YMgNi (space group Pnma)
functional: ML-r2SCAN meta-GGA
small-sphere absorption in water over the 400–700 nm range: 18.3 μm²/μm³

As1 O6 Sc1 Sr2 (space group I4/m)
functional: ML-r2SCAN meta-GGA
predicted slope of the minimum direct gap vs. ln(V/V0): -8.68 eV

CaLi2BiAs (space group P4/nmm)
functional: ML-r2SCAN+rVV10
elastic constant C66: 31.2 GPa

AuPd2 (space group I4/mmm)
functional: ML-r2SCAN meta-GGA
universal anisotropy index A^U: 1.46

Ca3MgAu2 (space group Pm-3m)
functional: ML-r2SCAN meta-GGA
volume per atom: 26.0 Å³ per atom

SrMgPt10 (space group Pmmm)
functional: ML-r2SCAN meta-GGA
interband ε2 averaged over 800–2500 nm: 50.6

HfWN2 (space group P-6m2)
functional: ML-r2SCAN meta-GGA
density of states at the Fermi energy: 0.158 per eV per atom

Ti6TaW2 (space group I4/mmm)
functional: ML-r2SCAN meta-GGA
solar absorptance αs (opaque): 39.6 %

Ru1 V2 Zr2 (space group I4/mmm)
functional: ML-r2SCAN meta-GGA
interband ε2 averaged over 800–2500 nm: 39.6

Pb1 Pt2 Sb3 Ta1 V2 (space group P4/mbm)
functional: ML-r2SCAN meta-GGA
ħω_p (intraband, unscreened): 2.24 eV

F4 H8 Mg1 P2 (space group P2₁/c)
functional: ML-r2SCAN+rVV10
longitudinal elastic wave velocity (vl): 4.92 km/s

KH3As4O12 (space group P1)
functional: ML-r2SCAN meta-GGA
splitting between the lowest and second-lowest conduction bands: 1.75 eV

Ca2 Ga3 Ir4 Zn1 (space group C2/m)
functional: ML-r2SCAN meta-GGA
density of states at the Fermi energy: 0.365 per eV per atom

Al3 Cd3 In3 La3 Y5 (space group P4mm)
functional: ML-r2SCAN meta-GGA
elastic constant C44: 39.3 GPa

Mg3ZnAg2In3 (space group P-62m)
functional: ML-r2SCAN meta-GGA
absorptive part of the interband relative permittivity at 1 eV: 58

Ag3 La8 Sr3 (space group Immm)
functional: ML-r2SCAN meta-GGA
interband ε2 averaged over 800–2500 nm: 40.7

F12 K3 Pt4 (space group Immm)
functional: ML-r2SCAN+U
absorptive part of the interband relative permittivity at 1.5 eV: 0.245

CsLiZnSe2 (space group I-4m2)
functional: ML-r2SCAN+rVV10 shifted to the HSE06 gap
birefringence in the long-wavelength limit: 0.039

Ge4 Mn1 Ni3 Sc2 (space group Imm2)
functional: ML-r2SCAN meta-GGA
elastic constant C66: 68.6 GPa

Fe3 Si1 Zn2 (space group P6₃/mmc)
functional: ML-r2SCAN meta-GGA
ħω_p (intraband, unscreened): 3.65 eV

interface of InAs with In₀.₁₂₅Al₀.₇₅Ga₀.₁₂₅As₀.₈₇₅P₀.₁₂₅ on a (001) GaAs substrate
functional: ML-HSE06 + SOC
predicted band gap Eg of InAs: 0.343 eV

B2 O6 Sr3 (space group Pmmm)
functional: ML-r2SCAN meta-GGA
r2SCAN band gap before spin-orbit correction: 4.21 eV

C6H4N2O7U (space group P212121)
functional: ML-r2SCAN+rVV10 and r2SCAN
effective longitudinal optical phonon frequency: 50.1 meV

Sr2Zn2CuNiN4 (space group C2/c)
functional: ML-r2SCAN meta-GGA
predicted slope of the minimum direct gap vs. ln(V/V0): 0.25 eV